According to ML-r²SCAN, the Sn_Cu–Cu_Sn double antisite in CuSn3 (Pnma, No. 62) (charge: 0) has an energy to exchange two nearby atoms of 1.27 eV.